Neural-network predictions for known or invented materials.

formula	space group	functional	ΔH_f [eV atom⁻¹]
Ra₂H₃I	P3̄m1, No. 164	ML-DFT-r2SCAN	-0.98